## Ca3La2YI10Cl5 [I-4]
ML-r2SCAN+rVV10 results
modulus of elasticity in shear: 10.4 GPa

## K₂GeSe₃ [P1̄, triclinic], As_{Ge}
ML-HSE06 results
remark: further charges may be stable
ε(0/-) − E_v: 1.55 eV